formula & space group & case & method & remark & result \\
\hline
ZnMn2SnO6 & R3 & at 300 K & ML-r²SCAN+U & - & isotope-pure lattice thermal conductivity (LTC) 6 W/mK \\
NbAsTe$_4$ bilayer & - & - & ML-r²SCAN+rVV10 & this method failed a lab check & interlayer separation energy 0.34 J/m² \\
LiNbS2 & P63/mmc & S vacancy & ML-r²SCAN with HSE06 band edges & further charges may be stable & acceptor ionization energy (0/1−) 1.0 eV \\
amorphous Si28Ge7Se65 & - & - & ML-DFT-HSE06 & a learned potential made the glass & estimated bandgap energy with band tails omitted 2.8 eV \\